Predictions of a model fitted to DFT for known or invented materials (not simulated directly):

Au6Sn7Mg7Ce2 (Cmmm, no. 65) was studied in ML-DFT (r2SCAN), where its reflectance at 633 nm equals 55.2 %. Co3Mg2Si (R-3m, no. 166) was studied in ML-DFT (r2SCAN), where its Young's modulus equals 197 GPa. HgScTmS4 (R3, no. 146) was studied in ML-r2SCAN+SOC, where its linear-in-k valence-band spin-splitting parameter equals 0.1165 eV Å. Within ML-r2SCAN shifted to the HSE06 gap, Ga2GeO5 (P-1, no. 2) is found to have an absorption threshold for vertical transitions at α = 10 μm⁻¹ of 5.76 eV. Within ML-r2SCAN+rVV10, Mo7VSb16 (P-6m2, no. 187) is found to have a maximum local magnetic moment of 1.58 μB. Within ML-DFT (r2SCAN), La12Y6Sc (R-3) is found to have a ΔH_f (incl. SOC) of 0.02 eV/atom. Within ML-DFT (r2SCAN), Ru5AlGe4 (P4/mmm) is found to have an interband imaginary permittivity ε″ at 0.75 eV of 16.2. Within ML-DFT (r2SCAN), Sr2LuCO3F5 (P21/c, no. 14) is found to have a total infrared intensity of 5446 km/mol.